Estimated by a model fitted to DFT

formula & method & remark & result \\
\hline
orthorhombic Cr3C2(001) deposited on δ-Ni2Si(001) & ML-r2SCAN+rVV10 & - & interface separation energy 4.3 J m-2 \\
fcc Rh(110) deposited on tetragonal Hf2Si(211) & ML-r2SCAN+rVV10 & - & interface separation energy 5.4 J m-2 \\
P6/mmm ThNi2(0001) on P-421m BaS3(100) & ML-r2SCAN+rVV10 & this method failed a lab check: work of separation & interface separation energy 3.9 J m-2 \\
R-3m CsICl2(10-11) on P63mc PbI2(0001) & ML-r2SCAN+rVV10 & - & interface separation energy 0.2 J m-2 \\
P4/mmm CoPt(001) on P63/mcm Hf5Si3(10-10) & ML-r2SCAN+rVV10 & - & interface separation energy 5.3 J m-2 \\
hexagonal Tc(10-10) deposited on orthorhombic perovskite SrRuO3(010) & ML-r2SCAN+rVV10 & - & interface separation energy 4 J m-2 \\
orthorhombic BaSiO3(001) deposited on tetragonal PbClF(001) & ML-r2SCAN+rVV10 & - & interface separation energy 0.4 J m-2 \\
TiSi2(010) (Cmcm) deposited on rhombohedral NaRhO2(10-14) & ML-r2SCAN+rVV10 & this method failed a lab check: work of separation & interface separation energy 2.9 J m-2 \\
trigonal Ta2C(0001) deposited on orthorhombic CsPbBr3(010) & ML-r2SCAN+rVV10 & this method failed a lab check: work of separation & interface separation energy 1.6 J m-2 \\
CuAu(101) on TaN-ended Ta2N(10−11) (ε-Fe2N structure) & ML-r2SCAN+rVV10 & this method has passed no lab check, and failed one on pairs that react & work of interfacial separation per unit area 2.5 J m-2 \\
Pm-3m HoTl(111) on Fm-3m YB12(111) & ML-r2SCAN+rVV10 & - & interface separation energy 3.7 J m-2 \\
Fm-3m NdSb(100) on C2/m TaTe2(20-1) & ML-r2SCAN+rVV10 & - & interface separation energy 0.7 J m-2 \\
tetragonal TaMoN(001) deposited on chalcopyrite-type CuPN2(101) & ML-r2SCAN+rVV10 & this method failed a lab check: work of separation & interface separation energy 2 J m-2 \\
P-421c Pd4S(100) on P63/mmc InGaO3(0001) & ML-r2SCAN+rVV10 & this method failed a lab check: work of separation & interface separation energy 1.5 J m-2 \\
cubic Cu3Au(110) deposited on rhombohedral BiAlO3(11-20) & ML-r2SCAN+rVV10 & this method failed a lab check: work of separation & interface separation energy 1.5 J m-2 \\
orthorhombic Ag3AsS4(010) deposited on trigonal CaI2(0001) & ML-r2SCAN+rVV10 & - & interface separation energy 0.2 J m-2 \\
rhombohedral NaYS2(0001) deposited on orthorhombic Ag2BaSnS4(010) & ML-r2SCAN+rVV10 & - & interface separation energy 0.3 J m-2 \\
Pm-3m FeCo(110) on Fd-3m Ge(100) & ML-r2SCAN+rVV10 & this method failed a lab check: work of separation & interface separation energy 2.8 J m-2 \\
P42/mnm MoO2(101) on Pnma LaInO3(110) & ML-r2SCAN+rVV10 & this method failed a lab check: work of separation & interface separation energy 2.2 J m-2 \\
tetragonal TiSb2(101) deposited on monazite-type LaVO4(010) & ML-r2SCAN+rVV10 & this method failed a lab check: work of separation & interface separation energy 0.9 J m-2 \\
bcc Na(111) deposited on fcc Pb(111) & ML-r2SCAN+rVV10 & - & interface separation energy 0.7 J m-2 \\
P63/mcm Y5Si3(0001) on P-3m1 CaMg2Bi2(0001) & ML-r2SCAN+rVV10 & this method failed a lab check: work of separation & interface separation energy 2.2 J m-2 \\
orthorhombic Cu3Ge(100) deposited on tetragonal SnO2(100) & ML-r2SCAN+rVV10 & this method failed a lab check: work of separation & interface separation energy 1 J m-2 \\
marcasite-type NiSb2(010) deposited on orthorhombic SiS2(010) & ML-r2SCAN+rVV10 & this method failed a lab check: work of separation & interface separation energy 0.2 J m-2 \\
cubic Si(100) deposited on chalcopyrite CuInTe2(001) & ML-r2SCAN+rVV10 & - & interface separation energy 1.4 J m-2 \\
Pm-3n Nb3Ge(100) on Im-3m K(100) & ML-r2SCAN+rVV10 & - & interface separation energy 1.1 J m-2 \\
TiSi2(021) (Cmcm) deposited on bcc Li(110) & ML-r2SCAN+rVV10 & - & interface separation energy 2.2 J m-2 \\
cubic LaH2(111) deposited on scheelite-type SrZnF4(112) & ML-r2SCAN+rVV10 & this method failed a lab check: work of separation & interface separation energy 1.3 J m-2 \\
orthorhombic TiSi(001) deposited on monoclinic InTaO4(11-1) & ML-r2SCAN+rVV10 & this method failed a lab check: work of separation & interface separation energy 1.9 J m-2 \\
Fddd Ag2SO4(111) on Pm-3m RbAu(110) & ML-r2SCAN+rVV10 & - & interface separation energy 1 J m-2 \\
antiperovskite Ti3AlC(100) deposited on tetragonal Sr2Nb5O9(001) & ML-r2SCAN+rVV10 & - & interface separation energy 3.5 J m-2 \\
orthorhombic RuAs2(101) deposited on defect chalcopyrite ZnIn2Te4(001) & ML-r2SCAN+rVV10 & - & interface separation energy 1.3 J m-2 \\